Cs2NbF7 in Cccm, orthorhombic was studied in ML-r2SCAN, where its net magnetic moment μ equals 0.00 μB/atom.
Within ML-r2SCAN+rVV10, HgGa2Se4 in I-4 (at 300 K) is found to have a c-axis lattice thermal conductivity of 2.2 W/mK.
Within ML-r2SCAN, Na3Sb in P63/mmc, hexagonal is found to have a vm of 2.5 km s⁻¹.
Within ML-r2SCAN+rVV10, HfTiN2 in P4/mmm, tetragonal (remark: probably metallic, and in good metals electrons carry most of the heat) is found to have a minimum lattice contribution to the thermal conductivity of 1.8 W/mK.
VRh6Ga5 in Cmmm, orthorhombic was studied in ML-r2SCAN, where its reflectance at 450 nm equals 52 %.
Within ML-r2SCAN+rVV10, defect stannite HgIn2Te4 is found to have an in-plane (ab) hole effective mass of 0.4 m₀.
Within ML-r2SCAN+rVV10 shifted to the HSE06 gap, Rb2ReBr5F in I4mm, tetragonal is found to have an index of refraction at 589 nm of 2.0.
Within ML-r2SCAN, LiPaUO6 in P3112, trigonal is found to have a phonon free energy Fph(50 K) of 59 meV per atom.
C26H22N4O10Sr2 in P-1, triclinic was studied in ML-r2SCAN+rVV10, where its Pugh ratio (K/G) equals 2.6.
Within ML-r2SCAN, La5Zn4FeIr2Ru2 in P1, triclinic is found to have a ħω_p,min of 1.8 eV.
Ta8Te4Bi3S in R-3m, rhombohedral was studied in ML-r2SCAN+rVV10, where its compressional wave velocity equals 3.2 km s⁻¹.
Mg3P2 in Ia-3 was studied in ML-r2SCAN, where its electronic polarizability equals 17 Å³ per formula unit.